crystal & space group & functional & plasma energy ħω_p [eV] \\
\hline
cubic Tb$_4$Y$_2$In$_3$CuIr$_2$ & Fm-3m & ML-r2SCAN & 2.72 \\
tetragonal Ru$_{15}$Pt$_4$Rh$_5$ & I-4m2 & ML-r2SCAN & 5.72 \\
tetragonal DyGeSb & P4/nmm & ML-r²SCAN+rVV10 & 5.32 \\
tetragonal Y$_5$Ni$_2$Au & I4/mcm & ML-r2SCAN & 2.15 \\
VRh4Ga3 & P4/mmm & ML-r2SCAN & 3.04 \\
TiNbFeCo & F-43m & ML-r2SCAN & 4.01 \\
CaCu3P2 & C2/m & ML-r2SCAN & 2.81 \\
LaPd3 & P63/mmc & ML-r2SCAN & 3.49 \\
rhombohedral Mo$_6$PdAg & R-3m & ML-r2SCAN & 4.27 \\
tetragonal Zn$_3$Fe$_2$Si$_4$Ag$_6$Pt$_{17}$ & I4/mmm & ML-r2SCAN & 4.12 \\
hexagonal CrFe$_6$Ga & P-6m2 & ML-r2SCAN & 3.16 \\
tetragonal TaRuPdGa & P4mm & ML-r2SCAN & 3.80 \\
LaCu2GaSn & P4/nmm & ML-r2SCAN & 4.92 \\
orthorhombic Hf$_3$Sc$_5$TeAs$_7$ & Immm & ML-r²SCAN+rVV10 & 4.07 \\
monoclinic Ca$_4$Pt$_2$Mg$_5$ & P2/m & ML-r2SCAN & 4.26 \\
monoclinic Nb$_2$Ti$_4$Ga$_3$C$_3$ & C2/c & ML-r2SCAN & 3.00 \\
CrCo2Pt9 & P4/mmm & ML-r2SCAN & 4.70 \\
orthorhombic Rb$_2$U$_2$VSnPt$_4$Se$_{12}$ & Cmcm & ML-r²SCAN+rVV10 & 0.99 \\
hexagonal CaAl$_2$ & P6$_3$/mmc & ML-r2SCAN & 4.04 \\
Ba8Sr4Al2In7Au3 & P2 & ML-r2SCAN & 1.53 \\
monoclinic Nb$_3$CuGa$_2$ & P2/m & ML-r2SCAN & 4.04 \\
triclinic NbAl$_5$Co$_6$Ir$_3$ & P-1 & ML-r2SCAN & 2.84 \\
tetragonal Sc$_2$CrRh$_5$B$_2$ & P4/mbm & ML-r2SCAN & 2.51 \\
tetragonal SrLa$_4$Pd$_4$ & I4/m & ML-r2SCAN & 2.96 \\
orthorhombic Ca$_3$Pt$_2$Cu$_3$ & Cmcm & ML-r2SCAN & 3.36 \\
Hf2MgZr5Zn10Cu & R-3 & ML-r2SCAN & 2.45 \\
tetragonal Mg$_7$Ga$_3$Sb$_3$Ru & I4 & ML-r2SCAN & 2.32 \\
cubic Zn$_2$WGa & Fm-3m & ML-r2SCAN & 5.57 \\
monoclinic Ba$_8$SrPt$_4$ & C2/m & ML-r2SCAN & 1.78 \\
orthorhombic FeNi$_5$ & Pbca & ML-r2SCAN & 6.13 \\
orthorhombic GaCuPdPt & Pmmn & ML-r2SCAN & 5.68 \\
orthorhombic rhenium diboride & Pmmn & ML-r2SCAN & 4.81 \\